Output of a DFT surrogate for real and hypothetical materials (not calculations).

[ML-r2SCAN meta-GGA] Ni4RuPt3 [C2/m]: estimated band gap = 0.00 eV